crystal; space group; functional; result
triclinic Mg3Ta2MoO9; P-1; ML-DFT (r2SCAN); hole Fröhlich coupling constant 3
trigonal Y3Mn7Ga4Co3; P3; ML-DFT (r2SCAN); interband imaginary permittivity ε″ at 5 eV 7.6